In place of calculations or measurements, all entries below give a machine-learned model's estimate of what the named method would yield. Some random noise has been added.

For In2O3 (Ia-3) containing the Na interstitial and the Ag interstitial as nearest neighbours, surrogate HSE06 gives the binding energy (neutral pair relative to its separate neutral parts, positive if bound) as 0.45 eV.
Question: For P substituting for O immediately neighbouring Al on the Zn sublattice in InGaZnO4 (P2/m) (remark: all defects neutral), what is the defect-defect binding energy in surrogate HSE06? Answer: 1.2 eV.
The predicted defect-pair binding energy (all species neutral, positive for attraction) for Mo at a site normally held by Hf and one N atom in an interstitial position side by side in HfSiO4, using surrogate HSE06, is 2.21 eV.
Within surrogate HSE06, the neutral complex binding energy for a complex of a single Te atom replacing O and interstitial Hf at nearest-neighbour separation in bixbyite In2O3 comes to -0.1 eV.
Note that the surrogate HSE06 pair stabilization energy (energy saved by combining two neutral defects into a neutral complex) for substitutional Zn on the B site and a single N interstitial on neighbouring sites in BAs is 0.7 eV.
Entry for one Nb atom in place of a host Ca atom in the first coordination shell of a single As atom replacing F in fluorite CaF2: surrogate HSE06 binding energy (separated minus paired, all defects neutral) = 6.1 eV.
This section concerns the first-neighbour pair formed by the F_O substitutional defect and an interstitial Mo atom in Al2O3 (R-3c), whose neutral-pair binding energy in surrogate HSE06 is about -0.2 eV.
Entry for a complex of the Ni_i defect and the Cr interstitial at nearest-neighbour separation in GaN: surrogate HSE06 defect binding energy (pair and separate parts all uncharged, positive means bound) = 2.1 eV.
Entry for one Au atom in place of a host W atom in the first coordination shell of a vacant Se site in monolayer WSe2 (remark: all defects neutral): surrogate HSE06 pairwise binding energy = 1.9 eV.
Note that the surrogate HSE06 complex binding energy (sum of the two neutral formation energies minus that of the neutral pair) for the 1NN complex of the Ru interstitial with one N atom in an interstitial position in orthorhombic Si2N2O is 4.6 eV.
What does surrogate HSE06 give for the binding energy (neutral pair relative to its separate neutral parts, positive if bound) of monolayer WSe2 with a vacancy on the Se sublattice sitting right next to substitutional Cu on the W site? 1.7 eV.
If surrogate HSE06 is used for one Al atom in an interstitial position adjacent to the Zn_i defect in β-Si3N4, the resulting defect-pair binding energy (all species neutral, positive for attraction) is 2.48 eV.
Using surrogate HSE06, we find that the complex binding energy (sum of the two neutral formation energies minus that of the neutral pair) for N at an interstitial site and the Cl interstitial in adjacent positions in the bulk 2H-WS2 lattice is 0.66 eV.
With the surrogate HSE06 functional, the binding energy (separated minus paired, all defects neutral) for a defect pair in InGaZnO4 (P2/m) with the W-on-In substitution next to F substituting for O works out to -0.5 eV.
For an added O atom on top of the layer directly beside B at a site normally held by Mo in monolayer MoSe2, the surrogate HSE06 pairing energy (isolated neutral defects minus neutral pair, positive if bound) is 2.1 eV.
Turning to a single Ag interstitial paired with Be substituting for C at nearest-neighbour distance in diamond, the surrogate HSE06 association energy (energy released on pairing, with all species neutral) amounts to about 9.9 eV.
